Q: What does ML-hybrid DFT (HSE06) give for Fr$_{8}$Nb$_{2}$Te$_{2}$S$_{2}$O$_{11}$ (space group I4$_{1}$/acd, tetragonal)?
A: The predicted E$_{g}$ is 3.29 eV.

Task: estimate the ML-hybrid DFT (HSE06) result for K$_{2}$Pu$_{2}$IBrF$_{8}$ (space group C2/m, monoclinic).
Answer: predicted E$_{g}$ 1.63 eV

Task: estimate the ML-DD-r2SCANH with spin-orbit coupling result for CaPbS2 (space group P21/m).
Answer: predicted E$_{g}$ 1.88 eV

Task: estimate the ML-hybrid DFT (HSE06) result for Al2Pb4O9 (space group R3).
Answer: predicted E$_{g}$ 2.14 eV

Task: estimate the ML-hybrid DFT (HSE06) result for RbPTe (space group R$\bar{3}$, rhombohedral).
Answer: predicted E$_{g}$ 1.98 eV

Task: estimate the ML-hybrid DFT (HSE06) result for Tl3Al5As8 (space group P-4).
Answer: predicted E$_{g}$ 1.17 eV

Task: estimate the ML-hybrid DFT (HSE06) result for KPdF$_{6}$ (space group R$\bar{3}$, rhombohedral).
Answer: predicted E$_{g}$ 0.89 eV

Task: estimate the ML-hybrid DFT (HSE06) result for Sn3GeTe4 (space group Pm).
Answer: predicted E$_{g}$ 0.42 eV